# ML estimates for possibly hypothetical materials

Ni7Ge2Mo2P2 in P21/m, neutral P vacancy, P-rich | ML-r2SCAN+rVV10 | defect formation energy 2.86 eV
cubic MoLaN2 in F-43m, #216, neutral missing N atom, at the N-rich extreme | ML-DFT-r2SCAN | defect formation energy 1.37 eV